Estimated by a model fitted to DFT

compound, theory, remark, work of separation [J/m²]
orthorhombic yttrium monosilicide (010)/hexagonal actinium chloride (10-10) interface, ML-estimated r²SCAN+rVV10, this method failed a lab check: work of separation, 0.46
hexagonal NbAu2(11-20)/tetragonal tin(100) interface, ML-estimated r²SCAN+rVV10, -, 2.27